Rough figures, taken from calculations and perturbed at random

Calculations on the Hf_{Zr}–Ti_{Zr} complex in monoclinic zirconium oxide with approximate HSE06 hybrid DFT yield an Eb for Hf_{Zr}⁰ + Ti_{Zr}⁻ → (Hf_{Zr}-Ti_{Zr})⁻ (> 0 is attractive) of 0.62 eV.

Calculations on the Y_{Hf}–Zr_{Hf} complex in baddeleyite-type hafnium dioxide with approximate HSE06 hybrid DFT yield an Eb for Fermi energy at mid-gap (> 0 is attractive) of 0 eV.

Calculations on N on Si's site next to interstitial O in diamond cubic Si [Fd-3m] with approximate HSE06 hybrid DFT yield an Eb for N_{Si}⁺ + O_{i}⁰ → (N_{Si}-O_{i})⁺ (> 0 is attractive) of 0.71 eV.

Calculations on the Mg_{Si}–K_{i} complex in alpha-quartz silicon dioxide [P3221, no. 154] with approximate HSE06 hybrid DFT (remark: the host may rearrange around Mg_Si–K_i(+1); Mg_Si–K_i(+1) may not be converged; the host may rearrange around Mg_Si(0)) yield an Eb for Mg_{Si}⁰ + K_{i}⁺ → (Mg_{Si}-K_{i})⁺ (> 0 is attractive) of 2.02 eV.

Calculations on the Ti_{Hf}–Vac_{O} complex in hafnium orthosilicate [I41/amd, no. 141] with approximate HSE06 hybrid DFT yield an Eb for Ti_{Hf}²⁻ + Vac_{O}⁰ → (Ti_{Hf}-Vac_{O})²⁻ (> 0 is attractive) of 1.02 eV.

Calculations on the F_{O}–Si_{Hf} complex in hafnium zirconate [Pc, no. 7] (an ordered alloy) with approximate HSE06 hybrid DFT (remark: some electrons of Si_Hf(-2) may be the host's own) yield an Eb for F_{O}⁺ + Si_{Hf}²⁻ → (F_{O}-Si_{Hf})⁻ (> 0 is attractive) of 0.69 eV.

Calculations on C on Ga's site next to In on Ga's site in wurtzite GaN [P63mc] with approximate HSE06 hybrid DFT yield an Eb for neutral pair from neutral constituents (> 0 is attractive) of 0.14 eV.

With approximate HSE06 hybrid DFT, we obtain for the Al_{Si}–Mg_{Si} complex in 4H-carborundum an Eb for Al_{Si}⁻ + Mg_{Si}⁺ → (Al_{Si}-Mg_{Si})⁰ (> 0 is attractive) of 0.56 eV.

Calculations on the Sn_{Ge}–Vac_{Ge} complex in diamond-cubic germanium [Fd-3m, no. 227] with approximate HSE06 hybrid DFT yield an Eb for Fermi energy at mid-gap (> 0 is attractive) of 1.09 eV.

With approximate HSE06 hybrid DFT, we obtain for the C_{N}–Vac_{N} complex in wurtzite aluminium nitride [P63mc, no. 186] an Eb for neutral pair from neutral constituents (> 0 is attractive) of 3.2 eV.

Calculations on the Hf_{Ga}–Li_{Ga} complex in beta-gallia [C2/m, no. 12] with approximate HSE06 hybrid DFT yield an Eb for Hf_{Ga}⁺ + Li_{Ga}²⁻ → (Hf_{Ga}-Li_{Ga})⁻ (> 0 is attractive) of 1.21 eV.